Surrogate-model predictions

The N-Sn pair (N_O–Sn_Hf) in monoclinic hafnia (space group P21/c) was studied in ML-predicted HSE06, where its binding energy (positive if they attract) (N_O(+5) + Sn_Hf(0) → N_O–Sn_Hf(+5)) equals 0.4 eV.
The Li-Mn pair (Li_i–Mn_i) in 4H-silicon carbide was studied in estimated HSE06 (remark: shallow levels aren't counted), where its transition level above valence band (+3/+2) equals 0.43 eV.
Ca on Al's site next to Hf on Al's site in α-Al2O3 (space group R-3c) was studied in ML-estimated HSE06 (remark: shallow levels aren't counted), where its transition level below conduction band (+1/0) equals 7.44 eV.
Within surrogate HSE06, the C-Cl pair (C_i–Cl_i) in c-silicon is found to have a binding energy (positive if they attract) (C_i(-1) + Cl_i(+1) → C_i–Cl_i(0)) of 2.15 eV.
The vacancy-Cu pair (V_O–Cu_i) in quartz (silicon dioxide) (space group P3221) was studied in estimated HSE06 (remark: shallow levels aren't counted), where its transition level above valence band (+3/+1) equals 1.3 eV.
Within ML-predicted HSE06, the Si-Sn pair (Si_O–Sn_In) in cubic indium(III) oxide (remark: shallow levels aren't counted) is found to have a transition level above valence band (+1/0) of 1.96 eV.
The Mg-H pair (Mg_Zr–H_i) in ordered Hf0.5Zr0.5O2 (space group Pc) (ordered alloy) was studied in estimated HSE06, where its binding energy (positive if they attract) (Mg_Zr(-2) + H_i(-1) → Mg_Zr–H_i(-3)) equals -0.03 eV.
The Na-Sn pair (Na_Ga–Sn_Ga) in beta-gallium(III) oxide was studied in estimated HSE06 (remark: shallow levels aren't counted), where its transition level above valence band (0/-1) equals 1.01 eV.
The Ga-Si pair (Ga_C–Si_C) in diamond (carbon) was studied in ML-HSE06, where its binding energy (positive if they attract) (Fermi level at the conduction band's bottom) equals -2.82 eV.
The F-O pair (F_O–O_Zr) in baddeleyite (zirconium dioxide) was studied in ML-HSE06, where its binding energy (positive if they attract) (F_O(+1) + O_Zr(-4) → F_O–O_Zr(-3)) equals 1.7 eV.
Within ML-estimated HSE06, the C-Fe pair (C_Ga–Fe_i) in wurtzite gallium(III) nitride (remark: shallow levels aren't counted) is found to have a transition level above valence band (+3/+2) of 0.93 eV.
The Ca-Zn pair (Ca_Ga–Zn_Ga) in IGZO (space group P2/m) (ordered alloy) was studied in estimated HSE06, where its binding energy (positive if they attract) (Fermi level at the conduction band's bottom) equals -0.42 eV.
Within surrogate r2SCAN, Sn hopping between interstitial positions in orthorhombic disilicon dinitride oxide (space group Cmc21) (neutral charge state) is found to have a migration barrier of 0.88 eV.
Within ML-estimated HSE06, the Lu-Zr pair (Lu_Ce–Zr_Ce) in ceria (cerium dioxide) is found to have a binding energy (positive if they attract) (Lu_Ce(0) + Zr_Ce(+1) → Lu_Ce–Zr_Ce(+1)) of 0.54 eV.
Pt hopping between interstitial positions in fluorite-type calcium fluoride (space group Fm-3m) (neutral charge state) was studied in surrogate r2SCAN, where its migration barrier equals 1.06 eV.
The P-vacancy pair (P_O–V_O) in rutile stannic oxide was studied in estimated HSE06, where its binding energy (positive if they attract) (between neutral defects) equals 1.6 eV.